# Estimates from a network trained on simulations for materials that may not exist (not simulated directly)

Calculations on Rb3TeS2 (P-62m) with ML-r²SCAN+rVV10 yield a CBM effective mass of 0.41 mₑ.